Machine-learning estimates, not calculations

crystal; functional; work of separation (WoS) [J/m^2]
Fm-3m HfB12(110) on Fm-3m Ag(100); estimated r2SCAN+rVV10; 2.46